In place of calculations or measurements, all entries below give a machine-learned model's estimate of what the named method would yield. Some random noise has been added.

Question: For Al on Si(110) with a substitutional In atom at the interface (remark: an idealized interface), what is the segregation energy per dopant atom in ML-predicted r2SCAN? Answer: about -1.0 eV.
Our ML-predicted HSE06 estimate of the binding energy (drop in energy from two distant neutral defects to one neutral pair) for one In atom in place of a host Ge atom directly beside the N_i defect in SiGe, ordered as zinc blende (the real alloy is random) is 1.1 eV.
[ML-predicted HSE06] The pair stabilization energy (energy saved by combining two neutral defects into a neutral complex) for a pair of adjacent defects in Si comprising an extra Ta atom between lattice sites and a single Pt interstitial is 1.2 eV.
Modelling the Na(110)/Sn-ended Zr2SnC(0001) (211 MAX structure) interface with O at 0.69 monolayer coverage (remark: not checked against measurements) with ML-predicted r2SCAN, one finds that the separation energy per unit area (after relaxation, impurity kept on the side that minimizes the energy) is 0.7 J/m².
In this work, the binding energy (cost of moving the two defects far apart, all species neutral) for the first-neighbour pair formed by one vanadium atom in an interstitial position and the W-on-Ce substitution in CeO2 at the ML-predicted HSE06 level is 2.1 eV.
Within the ML-predicted HSE06 approximation, the full dissociation energy (cost of separating the cluster into a vacancy and individual dopants, all neutral) for the vacancy-dopant cluster Bi3GaV in silicon takes the value about 6.4 eV.
When the interface between Ag(001) and Si-ended V3Si(111) (A15 structure) containing C at a dose of 1.2e15 cm^-2 (remark: not checked against measurements) is treated with ML-predicted r2SCAN, the relaxed work of separation (impurity left on the energetically preferred surface) is about 1.34 J/m².
For the relaxed separation work (lower of the values for leaving the impurity on the film or on the substrate) of the TiN(001)/Ru-ended caesium chloride-type RuSi(111) boundary decorated with P at 0.50 monolayer coverage (remark: not checked against measurements), ML-predicted r2SCAN yields 0.6 J/m2.
The value we adopt for the ML-predicted HSE06 total binding energy (energy released on assembling the neutral cluster from isolated neutral defects) of a vacancy with two Sn and one Se on neighbouring lattice sites in Ge (Fd-3m) is about 3.1 eV.
In the case of one S atom in place of a host Si atom at the plane of contact between GdSi and Si(110) (remark: an idealized interface), the interfacial segregation energy (energy at the preferred interface site, taking the semiconductor interior as zero) from ML-predicted r2SCAN is -4.32 eV.
What does ML-predicted HSE06 give for the defect-defect binding energy of the B vacancy in the first coordination shell of Mo on the B sublattice in zinc-blende BAs (remark: all defects neutral)? 1.73 eV.
At the ML-predicted HSE06 level, the trap binding energy (last interstitial only, all species neutral, positive if trapped) for the defect in Ge made by adding interstitial Mn to a vacancy whose nearest neighbours include one Sb is about 3.4 eV.
We consider a defect pair in tetragonal SrTiO3 with Cu on the Ti sublattice next to one Si atom in place of a host O atom (remark: all defects neutral), for which the ML-predicted HSE06 binding energy is 4.7 eV.
